Surrogate-model predictions

C2/m Pt3Si(10-1) on P63/mmc Be(0001); ML-r2SCAN+rVV10; interface separation energy: 3.33 J m⁻²